Machine-learning estimates for materials that may not exist.

Crystal; Space group; Method; Strongest infrared line [cm-1]
RbHgSBr; Pmma; ML-r2SCAN+rVV10 and r2SCAN; 249